Estimates, from a fitted model

ML-estimated formation enthalpy [eV/atom]
Te2Pd0.99Si0.01 | -0.31
YbMg | -0.14
C2/m ScI3 | -1.41
Ir0.5025Pd0.1675S2 | -0.41
C2/m CuO3 | -0.19
CLi10O9Si | -2.38
ordered Hf0.875Zr0.125S2 (P-1) | -1.76
Pbca CaGeN2 | -0.82
TbO13 | -0.42
FeAg2SnSe4 | -0.31
K7AlPd3F22 | -2.53
CsRuF5 | -2.34
Ta6W | -0.03
MnCe2O6 | -3.15
Na6Ca3As4 | -0.85
TiAg4 | 0.00
Zn17Nb2 | -0.15
Na4In2S5 | -1.12
BaGa2O4 | -2.59
SeBr2 | -0.21
C2/c Li3InF6 | -3.02
WN0.9016O0.0784 | -0.35
GdSeF | -3.13
I41/amd CeTiO4 | -3.53